Estimated by a model fitted to DFT

Compound	Symmetry	Case	Theory	Remark	Result
diamond cubic Si	Fd-3m	Zn at a site normally held by Si adjacent to a single Ag atom replacing Si	ML-predicted HSE06	shallow levels aren't counted	thermodynamic charge transition level (0/-1) from the valence band 0.42 eV
α-Al2O3	-	Nb on the Al sublattice and a single Ca atom replacing Al on neighbouring sites	surrogate HSE06	shallow levels aren't counted	position of the +3/+2 level above the VBM 0.03 eV
zinc-blende GaP	-	first-neighbour pair formed by an interstitial Cl atom and the Ga monovacancy	ML-estimated HSE06	-	complex binding energy with E_F at the conduction band's bottom 0.11 eV
4H-SiC	-	substitutional As on the Si sublattice diffusing with a Si vacancy carrying total charge +2	ML-r2SCAN	-	energy barrier for diffusion (excluding formation) 6.14 eV
ZrO2	-	Au in interstitial configuration [+3], tetragonal	ML-predicted r2SCAN	-	activation energy for migration 2.27 eV
monoclinic HfO2	-	substitutional Fe on the Hf site paired with the Ti-on-Hf substitution at nearest-neighbour distance	ML-predicted HSE06	-	E_B (neutral) 0.11 eV
cubic BN	-	single Mn atom replacing B with Al on the B sublattice as its nearest neighbour	ML-HSE06	-	binding energy (Fermi level at the conduction band's bottom) 0.03 eV
bixbyite In2O3	Ia-3	nearest-neighbor pair of a Li atom at an interstitial site and a V_O vacancy	ML-HSE06	-	energy gain upon v_O(+1) + Li_i(+1) → v_O–Li_i(+2) -0.36 eV
germanium	-	Be on Ge's site next to a vacancy of Ge	ML-predicted HSE06	-	fixed-charge binding energy (q = -3) 0.01 eV
wurtzite GaN	-	extra C atom between lattice sites directly beside substitutional Sn on the Ga site	ML-HSE06	-	binding energy of the neutral pair 0.86 eV
alpha-quartz GeO2	-	Cu on Ge's site next to Sn on Ge's site	estimated HSE06	shallow levels aren't counted	position of the -1/-2 level above the VBM 3.49 eV
α-quartz SiO2	-	nearest-neighbor pair of a lithium interstitial and niobium replacing a silicon atom	ML-HSE06	-	binding energy for Nb_Si(+1) + Li_i(+1) → Nb_Si–Li_i(+2) -0.93 eV
In0.5Ga0.5As, with In and Ga in alternate (001) planes (the real alloy is mostly random)	-	La replacing a Ga atom beside Be on the In site	ML-predicted HSE06	-	binding energy of the complex formed via Be_In(-1) + La_Ga(0) → Be_In–La_Ga(-1) 0.34 eV
zinc-blende AlAs	-	substitutional P on the As sublattice next to a Na atom at an interstitial site	estimated HSE06	-	binding energy (positive if they attract) (P_As(0) + Na_i(+1) → P_As–Na_i(+1)) -0.01 eV
HfZrO4	Pc	Ge at a site normally held by Zr and the Ti-on-Hf substitution on neighbouring sites, an ordered alloy	ML-predicted HSE06	shallow levels aren't counted	ε(+2/+1) measured down from the conduction band edge 5.17 eV
rock-salt MgO	-	nearest-neighbor pair of a V_Mg vacancy and substitutional F on the O sublattice	ML-estimated HSE06	-	binding energy for all-neutral constituents 6.81 eV
wurtzite ZnO	-	Si on the Zn site paired with a Cr_i interstitial	ML-HSE06	shallow levels aren't counted	E(+5/+4) − E_VBM 0.06 eV
SrTiO3	I4/mcm	N_O–V_O pair with charge -1, tetragonal	ML-r2SCAN	-	migration barrier 2.21 eV
InGaZnO4	P2/m	Be_Ga-V_Zn complex, an ordered alloy	surrogate HSE06	-	fixed-charge binding energy for Be_Ga(-1) + v_Zn(-2) → Be_Ga–v_Zn(-3) -0.64 eV
TaN	-	vacancy-assisted Br on Ta sites (with V_Ta), WC-type	surrogate r2SCAN	-	migration barrier 3.56 eV
wurtzite AlN	-	one Cr atom in an interstitial position next to a single Re atom replacing Al	estimated HSE06	-	binding energy (positive if they attract) (Re_Al(+1) + Cr_i(+1) → Re_Al–Cr_i(+2)) 0.35 eV
diamond	-	Au on C's site next to interstitial Ni	surrogate HSE06	-	binding energy of the pair in charge state 0 3.88 eV
zinc-blende SiGe	F-43m	Ga_Si substitution paired with O at a Ge site, an ordered alloy	ML-HSE06	-	complex binding energy, Ga_Si(-1) + O_Ge(0) → Ga_Si–O_Ge(-1) 0.71 eV
cubic GaAs	-	complex of a Li_Ga substitution and a Be interstitial	ML-estimated HSE06	-	binding energy of the 0 complex 2.03 eV
zinc-blende BAs	-	+2 state of Ru(i)	ML-estimated HSE06	-	energy barrier for diffusion (excluding formation) 2.23 eV
Cu2O	Pn-3m	Hf on Cu's site next to Lu on Cu's site	ML-estimated HSE06	-	binding energy when E_F lies at mid-gap -0.18 eV
cubic Sc2O3	Ia-3	Mg on the Sc sublattice next to substitutional Fe on the Sc site	surrogate HSE06	shallow levels aren't counted	transition level above valence band (+2/+1) 0.33 eV